Estimated by a model fitted to DFT

When a single Ga atom replacing N and an interstitial Mn atom side by side in wurtzite GaN (space group P63mc) is calculated with estimated HSE06, the binding energy of the pair in charge state +2 is 1.57 eV.
We ran surrogate HSE06 on the Mo_Hf-F_i pair in monoclinic HfO2 (space group P21/c) and found that its reaction energy gain for Mo_Hf(0) + F_i(-1) → Mo_Hf–F_i(-1) is 0.07 eV.
When a single Fe atom replacing Al paired with Fe at a site normally held by Al at nearest-neighbour distance in α-Al2O3 is calculated with ML-HSE06, the pair binding energy at total charge -3 is -0.38 eV.
We ran ML-predicted HSE06 on interstitial C next to interstitial N in m-ZrO2 and found that its binding energy (positive if they attract) (between neutral defects) is 2.45 eV.